Output of a DFT surrogate:

## trigonal CrLaMoO$_{6}$ in #163
ML-hybrid DFT (HSE06) results
optical dielectric constant: 4.88